# Properties predicted by machine learning for possibly hypothetical materials (not simulated directly)

At the ML-r2SCAN with HSE06 band edges level, vanadium substituting for Ga in cubic ordered Ga₀.₂₅Al₀.₇₅P (No. 215) (at the chemical potential limit most favorable to the defect) (remark: further charges may be stable) shows an E_f(q = +1, E_F = E_VBM) of 1.26 eV.
At the ML-r2SCAN with HSE06 band edges level, a H interstitial defect (Hᵢ) in cubic MgBa₃Te₄ (No. 215) (at the chemical potential limit most favorable to the defect) (remark: further charges may be stable) shows an E_f(q = +1, E_F = E_VBM) of 0.41 eV.
At the ML-r2SCAN with HSE06 band edges level, a Ga-on-Tb antisite defect (Ga_Tb) in orthorhombic CaTbO(GaO₃) (No. 37) (at the chemical potential limit most favorable to the defect) (remark: further charges may be stable) shows an E_f(q = +1, E_F = E_VBM) of 0.55 eV.
According to ML-r2SCAN+rVV10 with HSE06 band edges, Pr on In's site in InSbSe3 (Pnma) (in the growth that favours it most) (remark: further charges may be stable) has an E_f(q = +1, E_F = E_VBM) of 0.80 eV.